triclinic Y6Bi17WO36 (P1) by ML-DFT-r2SCAN => electron effective mass m* 0.97 m0
Ti3Mg on an a-Al2O3 substrate, interfacial oxygen 7 nm⁻² by ML-DFT-r2SCAN (remark: a learned potential made the glass) => work of separation W_sep without relaxation 2.37 J/m2
palladium monosilicide on a β-Ga2O3(-201) substrate by ML-r2SCAN with HSE06 band edges (remark: this method failed a lab check) => Schottky barrier Φn 0.08 eV
Y2ZrGeSe6 (P21/m) by ML-DFT-r2SCAN => estimated band gap 0.67 eV